Machine-learning estimates, not calculations

Compound	Functional	Work of separation [J/m^2]
Fd-3m LuRh2(110) on Im-3m Na(110)	estimated r2SCAN+rVV10	1.63
I4/mmm K2MgH4(001) on I-42m Cu2HgSiTe4(001)	estimated r2SCAN+rVV10	0.59